ML estimates for materials that may not exist.

compound & symmetry & case & theory & remark & result \\
\hline
GaZn$_8$Ge$_7$N$_{16}$ & P1 & - & ML-DFT (r2SCAN) & - & estimated E$_g$ 0.00 eV \\
GeNbTe4 & Cmc21 & - & ML-r2SCAN+rVV10 & without LO-TO splitting & top zone-centre optical mode 255 cm^-1 \\
Au$_2$PdBa$_5$O (310) & Cmc2$_1$ & - & ML-DFT (r2SCAN) & - & vacuum work function 2.28 eV \\
Co$_7$Zn$_3$ (0001) & P3 & - & ML-DFT (r2SCAN) & - & S adsorption energy (r2SCAN) -1.48 eV \\
NiMg$_4$O$_5$ & C2/m & - & ML-r2SCAN, averaged at 300 K, over all directions & - & mean hole effective mass m$_h$* 3.3 mₑ \\
LiTa3O8 & Pmma & - & ML-hybrid DFT (HSE06) & - & estimated E$_g$ 4.20 eV \\
TaN(100)–single-layer PtS$_2$ interface & - & - & ML-r2SCAN+rVV10 & - & unrelaxed W$_{sep}$ 2.85 J/m2 \\
ordered CdTe$_{0.75}$S$_{0.25}$ & Pmn2$_1$ & Eu at the Cd position (Eu$_{\mathrm{Cd}}$) & ML-r2SCAN+rVV10 with HSE06 band edges & further charges may be stable & ε(+1/0) − E$_v$ 0.33 eV \\